ML-HSE predicts that GeAsN3 [P21] has a predicted bandgap of 4.0 eV.
ML-HSE predicts that MgBe3Se4 [P-4m2] has a predicted bandgap of 3.5 eV.
ML-GW (G0W0 from HSE06) gives AlTa3(PO4)6 [R3] a predicted bandgap of 7.2 eV.
ML-DD-r2SCANH with spin-orbit coupling predicts that HfTiSnO6 [Pna21] has a predicted bandgap of 5.4 eV.
ML-HSE gives HfSrCu [P3m1] a predicted bandgap of 0.0 eV.
ML-HSE predicts that SbPd6Sn [P4/mmm] has a predicted bandgap of 0.0 eV.
ML-HSE gives C13H13ClSb2O3 [P21] a predicted bandgap of 4.0 eV.
ML-HSE predicts that Sm11Rh4Hg9 [Cmmm] (remark: 4f levels left out) has a predicted bandgap of 0.0 eV.